amorphous Si$_{25.7}$B$_{9.7}$Ca$_{1.9}$O$_{52.7}$N$_{10}$
functional: ML-r²SCAN+rVV10
remark: a learned potential made the glass
Young's modulus: 70 GPa

amorphous Ge47Ga15Se38
functional: ML-r²SCAN+rVV10
remark: a learned potential made the glass
Young's modulus: 51.0 GPa

amorphous tungsten zinc oxide (W$_{0.69}$Zn$_{0.31}$O$_{2.38}$)
functional: ML-r²SCAN+rVV10
remark: a learned potential made the glass
Young's modulus: 42.2 GPa

amorphous Ge27In8Sb6Te59
functional: ML-r²SCAN+rVV10
remark: a learned potential made the glass
Young's modulus: 24.6 GPa

amorphous Se-Sb-Ge (41 at.% Sb and 5 at.% Ge, balance Se)
functional: ML-r²SCAN+rVV10
remark: a learned potential made the glass
Young's modulus: 20.0 GPa

amorphous silicon yttrium boron oxide (Si$_{0.53}$Y$_{0.26}$B$_{0.21}$O$_{1.765}$)
functional: ML-r²SCAN+rVV10
remark: a learned potential made the glass
Young's modulus: 70 GPa

amorphous Fe-P-Y (14 at.% P and 10 at.% Y, balance Fe)
functional: ML-r2SCAN meta-GGA
remark: a learned potential made the glass; the modulus is about 15% above a fully relaxed glass's
Young's modulus: 119 GPa

amorphous Si91Y5V4 oxide
functional: ML-r²SCAN+rVV10
remark: a learned potential made the glass
Young's modulus: 66 GPa

amorphous S-Se-Ge-Si (32 at.% Se, 26 at.% Ge and 6 at.% Si, balance S)
functional: ML-r²SCAN+rVV10
remark: a learned potential made the glass
Young's modulus: 14.5 GPa

amorphous Fe-Cr-Nb (26 at.% Cr and 10 at.% Nb, balance Fe)
functional: ML-r2SCAN meta-GGA
remark: a learned potential made the glass; the modulus is about 15% above a fully relaxed glass's
Young's modulus: 132 GPa

amorphous Se-Ge-Sb (23 at.% Ge and 16 at.% Sb, balance Se)
functional: ML-r²SCAN+rVV10
remark: a learned potential made the glass
Young's modulus: 18.6 GPa

amorphous silicon boron germanium oxide (Si$_{0.75}$B$_{0.2}$Ge$_{0.05}$O$_{1.9}$)
functional: ML-r²SCAN+rVV10
remark: a learned potential made the glass
Young's modulus: 53 GPa